Machine-learning estimates, not calculations

According to ML-predicted r²SCAN+rVV10, a film of orthorhombic HfSi(001) on fcc Al(111) has a work of separation W_sep of 2.17 J m⁻².